Approximate values from a learned model for known or invented materials (not first-principles results)

compound & symmetry & method & absorptive part of the interband relative permittivity at 0.75 eV \\
\hline
La2NiAg3 & Pmm2 & ML-DFT (r2SCAN) & 46.0 \\
Rh$_5$Hf$_2$B$_4$ & Pbam, #55 & ML-DFT (r2SCAN) & 37.1 \\
Ni$_8$PtRh$_2$ & Cm, #8 & ML-DFT (r2SCAN) & 67 \\
Ag$_2$SrGe$_2$ & I4/mmm, #139 & ML-DFT (r2SCAN) & 18.2 \\
Pt$_2$TiSc & P2$_1$/m, #11 & ML-DFT (r2SCAN) & 46.1 \\
AlAgNdC$_2$ & I-4m2, #119 & ML-DFT (r2SCAN) & 16.4 \\
Y3IrS2 & I4/mmm & ML-r2SCAN+rVV10 & 14.7 \\
CoTa$_8$Si$_3$ & P4/nnc, #126 & ML-DFT (r2SCAN) & 50.4 \\
Nb$_3$Ti$_2$Zr$_3$N$_4$ & P-3m1, #164 & ML-DFT (r2SCAN) & 52 \\
LaAl$_2$SiNiPd$_2$ & R3, #146 & ML-DFT (r2SCAN) & 39.4 \\
CoNi3Ge2 & P3121 & ML-DFT (r2SCAN) & 48.3 \\
Al$_2$Pd$_3$NiY$_2$ & P-1, #2 & ML-DFT (r2SCAN) & 47.4 \\